1. AlMgIO6 (I4/mmm, tetragonal): ML-r2SCAN CBM effective mass 0.48 m_e
2. a-SiO2/(Li,Cs)O_x/a-HfO2 (Li:Cs = 75:25 in the interlayer): ML-r2SCAN (remark: a learned potential made the glass; this method failed a lab check; the HfO2 is largely crystalline) ΔV_th -1.398 V
3. (11-1)-oriented Mn3Se4 surface (C2/m, monoclinic): ML-BEEF-vdW, on RPBE's structures adsorption energy ΔE_O calculated with the BEEF-vdW functional 1.24 eV
4. a-P69B11Co10C10: ML-r2SCAN (remark: a learned potential made the glass) energy of formation from the elements -0.07 eV per atom
5. amorphous Si66Y30Al4 oxynitride with 30% N: ML-r2SCAN (remark: a learned potential made the glass) form. energy -2.58 eV per atom
6. Tl5CsO8 (C2/m, monoclinic), missing O atom: ML-HSE06 (remark: further charges may be stable) donor level (+/0) above E_v 1.36 eV
7. CdMg2SiSe4 (P1, triclinic): ML-r2SCAN optical dielectric constant 5.62
8. C9H10SO12Tb (P-1, triclinic): ML-r²SCAN+rVV10 CBM effective mass 7.5 m_e
9. film of CuAl2 on SiGe(110): ML-r²SCAN with HSE06 band edges (remark: this method failed a lab check) Schottky barrier to the conduction band 0.77 eV
10. Co14NiPt (Amm2), (102) surface: ML-r2SCAN surface energy σ 2.37 J/m²
11. tetragonal ZrO2(100)/KLaO2(10-14) heterojunction, fit 2: ML-r²SCAN+rVV10 with HSE06 band edges valence band offset E_v(ZrO2) − E_v(KLaO2) -0.31 eV
12. TlPbVF6 (P-1): ML-r²SCAN+U+rVV10 formation enthalpy -2.71 eV per atom
13. Cr2NiS4 (I41/amd, tetragonal): ML-r²SCAN+U (remark: without LO-TO splitting) top zone-centre optical mode 390 cm⁻¹
14. In2TlN33 (I212121, orthorhombic): ML-r²SCAN+rVV10 hole mass 9.3 m_e
15. HfZnN (R-3m, rhombohedral), neutral missing N atom, at the N-rich extreme: ML-r2SCAN formation energy 3.60 eV
16. Ir2Ni4InTi6Sc2 (P4/mbm, tetragonal): ML-r2SCAN estimated E_gap 0.00 eV
17. SnO(001) on top of BeS(110): ML-r²SCAN+rVV10 (remark: this method failed a lab check) ideal work of separation (W_sep) 0.24 J/m²
18. amorphous Cu51Mg15Nb34: ML-r2SCAN (remark: a learned potential made the glass; the modulus is about 15% above a fully relaxed glass's) Young's modulus of elasticity 94 GPa
19. (310)-oriented Zn3BaGe2 surface (C2/m, monoclinic): ML-r2SCAN work function φ 3.60 eV
20. Nb3Sn(111) on top of LaCu2(0001): ML-r²SCAN+rVV10 (remark: this method failed a lab check) ideal work of separation (W_sep) 3.50 J/m²
21. (211)-oriented Cu18TeSe2S10 surface (Im-3m, cubic): ML-RPBE E_ads(N) from RPBE 1.70 eV
22. Hf4AgAlSi4 (P4/m), (100) surface: ML-r2SCAN work function φ 4.20 eV
23. IrMg2YCa (P4/mmm, tetragonal): ML-r2SCAN plasma energy ħω_p 3.90 eV
24. In0.5Ga0.5P/AlAs0.4375P0.5625 grown on AlP(001): ML-HSE06+SOC (remark: this method failed a lab check) valence band offset E_v(In0.5Ga0.5P) − E_v(AlAs0.4375P0.5625) 0.43 eV
25. GaCuAu2 (Amm2, orthorhombic): ML-r2SCAN shear modulus of elasticity 24.7 GPa
26. Pd5Sr6O15 (C2, monoclinic): ML-r2SCAN CBM effective mass 6.6 m_e
27. GaBeSiP3 (P1, triclinic): ML-HSE06 estimated E_gap 1.91 eV
28. In2Cl5·2H2O (C2/c): ML-r²SCAN+U compression modulus 15.7 GPa
29. monolayer PdS2 on Pt(111): ML-r²SCAN+rVV10 work of adhesion W_adh for rigid separation 1.49 J/m²
30. amorphous Fe89P11 oxide: ML-r²SCAN+rVV10 (remark: a learned potential made the glass) Young's modulus of elasticity 88 GPa
31. C(001) (diamond type)/Mo(110) interface: ML-r²SCAN+rVV10 (remark: this method failed a lab check) separation work 4.42 J/m²
32. Zn3BeS4 (I-42m), P on S's site, in the growth that favours it most: ML-r²SCAN with HSE06 band edges (remark: further charges may be stable) formation energy (E_F = E_g/2) 0.58 eV